tetragonal NbRbO₃ (No. 84), neutral vacant Rb site (Va_Rb), at the Rb-rich extreme by ML-r2SCAN => change of net moment 0.9 μB
MgSi3 (P21/c), neutral Mg vacancy, Mg-rich by ML-r2SCAN => change of net moment 0.0 μB